Sb3Al gate electrode on amorphous HfO2, interfacial oxygen 2 nm⁻² by ML-r²SCAN (remark: a learned potential made the glass; this method failed a lab check) -> effective work function (EWF) 4.00 eV
tetragonal yttrium tantalate (space group I4_1/a), (001) facet, from the bulk band edges by ML-r²SCAN -> ionisation energy 7.89 eV
rhombohedral Co2O6SrTe (space group R-3) by ML-r²SCAN -> average linear thermal expansion coefficient at 300 K 7.6 ppm/K
LiRuO2 (space group C2/m) by ML-HSE06 -> estimated energy band gap 1.05 eV
Ca5Pd3 (space group I4/mcm) by ML-r²SCAN -> rigidity modulus 18.1 GPa
monoclinic Ge2S5SeTl4 (space group P2_1) by ML-HSE06 -> estimated energy band gap 2.18 eV
rhombohedral In2MnO6Zn (space group R3) by ML-r2SCANh -> heat of formation -1.79 eV atom⁻¹
cubic AsSn3Te4 (space group Pm-3m), V_{Sn} migration, ion charge: 2, path: the easiest by ML-r2SCAN+rVV10 on a learned potential's paths -> migration barrier 1.14 eV
RbCu3Te2 (space group P-3m1) by ML-r2SCAN+rVV10 -> B0 20.3 GPa
Ga3TaO7 (space group C2221), (110) surface by ML-r²SCAN -> surface energy γ 1.04 J/m^2
non-crystalline Hf0.79Sr0.21O1.369N0.28 by ML-r2SCAN+rVV10 (remark: a learned potential made the glass) -> density (d) 8.45 g/cm³
orthorhombic CdInLiO3 (space group Imm2), V_{Cd} migration, ion charge: 2, path: the easiest by ML-HSE06 on a learned potential's paths -> migration barrier 1.00 eV
tetragonal CuMn7O24Y8 (space group P4/mmm) by ML-r2SCAN+U -> estimated energy band gap 0.00 eV
In0.5Al0.5As/GaSb on AlAs0.4375Sb0.5625(001) by ML-HSE06+SOC (remark: this method failed a lab check) -> VBO (In0.5Al0.5As relative to GaSb) -1.02 eV
MgLa/Ge (001) by ML-r²SCAN -> interface energy -1.79 J/m^2
trigonal HfTe2 (0001)/tetragonal Y2Ge2O7 (001) interface by ML-r2SCAN+rVV10 with HSE06 band edges (remark: this method failed a lab check) -> n-type barrier height 2.97 eV